About these data: all values are estimated by a machine-learned model of the named method and are neither calculated nor measured. Some random noise has been added.

For AlAs with the Mo-on-Al substitution sitting right next to an extra Cr atom between lattice sites, the ML-estimated HSE06 binding energy (neutral pair relative to its separate neutral parts, positive if bound) is about 1.7 eV.
For the C_i defect as a nearest neighbour of one Cl atom in place of a host O atom in ZrSiO4 (I41/amd), the ML-estimated HSE06 pair stabilization energy (energy saved by combining two neutral defects into a neutral complex) is 2.25 eV.
Question: For an interstitial Pd atom and the Cr_i defect in adjacent positions in the GaAs lattice, what is the pair binding energy (energy of the isolated neutral defects minus that of the neutral pair) in ML-estimated HSE06? Answer: 0.8 eV.
The defect-pair binding energy (all species neutral, positive for attraction) for a single P atom replacing O next to the Se_O substitutional defect in quartz-type GeO2, according to ML-estimated HSE06, is 0.28 eV.
Method: ML-estimated HSE06; property: defect binding energy (pair and separate parts all uncharged, positive means bound); structure: an interstitial Ag atom with Sb occupying one As site as its nearest neighbour in BAs; value: 0.1 eV.
When the first-neighbour pair formed by substitutional Br on the O site and one Mo atom in an interstitial position in wurtzite ZnO is treated with ML-estimated HSE06, the binding energy (energy released when two neutral defects form a neutral pair) is -0.7 eV.
The ML-estimated HSE06 result for the pairwise binding energy of a complex of Sb at a site normally held by Se and one Hf atom adsorbed on the sheet at nearest-neighbour separation in monolayer MoSe2 (remark: all defects neutral) is about 0.2 eV.
Turning to a single Cr interstitial directly beside Ru at an interstitial site in bulk 2H-MoS2, the ML-estimated HSE06 binding energy (cost of moving the two defects far apart, all species neutral) amounts to 1.5 eV.
We consider one Br atom in place of a host Se atom and a single Cr interstitial in adjacent positions in the zinc-blende ZnSe lattice (remark: all defects neutral), for which the ML-estimated HSE06 pairwise binding energy is 0.60 eV.
Within ML-estimated HSE06, the pair binding energy (neutral charge states, negative if unbound) for a single Ag atom replacing La directly beside the Zr interstitial in LaAlO3 (R-3c) comes to 9.0 eV.
